These calculated values have been blurred a little, so none is exact

[approximate HSE06] HfZrO4 (space group Pc), La on Hf's site next to Sc on Hf's site, an ordered alloy: pair binding energy (La_Hf(-1) + Sc_Hf(-1) → La_Hf–Sc_Hf(-2)) = -0.33 eV
[approximate HSE06] InGaZnO4 (space group P2/m), substitutional nitrogen on the oxygen sublattice next to a vacancy on the oxygen site, an ordered alloy: binding energy (positive if they attract) (N_O(-1) + v_O(0) → N_O–v_O(-1)) = 0.28 eV
[approximate HSE06] monoclinic ZrO2 (space group P21/c), interstitial F next to interstitial H (remark: F_i–H_i can rearrange into a lower defect; the host may rearrange around F_i(0); F_i can rearrange into a lower defect): complex binding energy for total charge +1 = -0.12 eV
[approximate HSE06] beta-Ga2O3 (space group C2/m), S occupying one O site next to Ge occupying one Ga site (remark: Ge_Ga–S_O(+5) may not be converged; the host may rearrange around Ge_Ga–S_O(+5); S_O(+4) may not be converged; the host may rearrange around S_O(+4)): complex binding energy, Ge_Ga(+1) + S_O(+4) → Ge_Ga–S_O(+5) = -1.61 eV
[approximate HSE06] diamond cubic Si, As_Si substitution next to S on the Si site: binding energy (Fermi level at mid-gap) = 0.85 eV
[approximate HSE06] zinc-blende GaP, Te_P substitutional defect immediately neighbouring a single Si atom replacing Ga: defect-pair binding energy for Si_Ga(+1) + Te_P(+1) → Si_Ga–Te_P(+2) = -0.69 eV
[approximate HSE06] α-quartz SiO2, F on O's site next to Sn on Si's site: association energy for F_O(+1) + Sn_Si(0) → F_O–Sn_Si(+1) = 0.89 eV
[approximate HSE06] C (space group Fd-3m), Mg_C-Sn_C complex: pair binding energy for a Fermi level at the conduction band's bottom = 0.72 eV
[approximate HSE06] baddeleyite-type HfO2, In on Hf's site next to La on Hf's site: defect-pair binding energy for In_Hf(-1) + La_Hf(-1) → In_Hf–La_Hf(-2) = 0.13 eV
[approximate HSE06] 4H-SiC, interstitial O beside B substituting for C: energy gain upon B_C(0) + O_i(+1) → B_C–O_i(+1) = 3.08 eV
[approximate HSE06] α-GaN, C-on-N substitution with a vacancy on the N sublattice as its nearest neighbour: binding energy (positive if they attract) (C_N(-1) + v_N(+1) → C_N–v_N(0)) = 0.66 eV
[approximate HSE06] rutile GeO2 (space group P42/mnm), nearest-neighbor pair of a H_i interstitial and As at a Ge site: binding energy (positive if they attract) (between neutral defects) = 0.62 eV
[approximate HSE06] zinc-blende CdTe, one H atom in an interstitial position adjacent to substitutional Ga on the Cd site: charge-neutral pair binding energy = 1.53 eV
[approximate HSE06] theta-Al2O3 (space group C2/m), Si_Al-Si_Al pair: binding energy of the pair in charge state -2 = 1.4 eV
[approximate HSE06] rutile SnO2, N on O's site next to Sb on Sn's site: charge-neutral pair binding energy = 1.24 eV
[approximate HSE06] rock-salt MgO, N on O's site next to N on O's site: fixed-charge binding energy (q = +2) = 2.71 eV
[approximate HSE06] tetragonal SrTiO3, Mg_Ti-V_Sr pair (remark: sensitive to the host's soft mode; the perfect host can distort, which the reference lacks; the host may rearrange around Mg_Ti–v_Sr(0); the host may rearrange around Mg_Ti(0); the host may rearrange around v_Sr(0)): complex binding energy with E_F at the host's own trapped hole's level = 0.96 eV
[approximate HSE06] wurtzite AlN (space group P63mc), H interstitial and an empty Al lattice site side by side (remark: v_Al can rearrange into a lower defect): complex binding energy for total charge +1 = 2.84 eV
[approximate HSE06] CuAu-I ordered InGaAs2 (space group P-4m2), substitutional Te on the As site adjacent to C occupying one As site, an ordered alloy: binding energy with pair and constituents neutral = 0.98 eV
[approximate HSE06] hexagonal La2O3, Ge on La's site next to N on O's site (remark: the host may rearrange around Ge_La–N_O(-2)): binding energy (positive if they attract) (Ge_La(-1) + N_O(-1) → Ge_La–N_O(-2)) = 0.34 eV
[approximate HSE06] rhombohedral LaAlO3, first-neighbour pair formed by the V_La defect and a vacancy on the O sublattice: binding energy of the pair in charge state +2 = 0.54 eV
[approximate HSE06] h-BN (space group P63/mmc), Be on B's site next to C on N's site: energy gain upon Be_B(-1) + C_N(0) → Be_B–C_N(-1) = -0.47 eV
[approximate HSE06] bixbyite In2O3, substitutional C on the O sublattice next to substitutional Ti on the In sublattice (remark: C_O–Ti_In(+7) has rearranged away from the named sites; the host may rearrange around C_O–Ti_In(+7); C_O–Ti_In(+7) may not be converged; C_O(+6) may not be converged): pair binding energy for a Fermi level at the host's own trapped hole's level = -1.09 eV
[approximate HSE06] zinc-blende GaSb, interstitial H atom and one H atom in an interstitial position on neighbouring sites: binding energy evaluated at the valence band's top = 1.24 eV
[approximate HSE06] Ge-I, N on Ge's site next to Sn on Ge's site: binding energy (positive if they attract) (between neutral defects) = 0.39 eV
[approximate HSE06] 2H-WSe2, complex of substitutional O on the Se sublattice and Ta substituting for W: fixed-charge binding energy (q = 0) = 0.63 eV
[approximate HSE06] Si2N2O (space group Cmc21), V_O-V_Si pair (remark: v_Si can rearrange into a lower defect): binding energy (positive if they attract) (v_O(0) + v_Si(0) → v_O–v_Si(0)) = 2.99 eV
[approximate HSE06] ZnTe (space group F-43m), P on the Te sublattice in the first coordination shell of a single Al atom replacing Zn: complex binding energy with E_F at the conduction band's bottom = 0.58 eV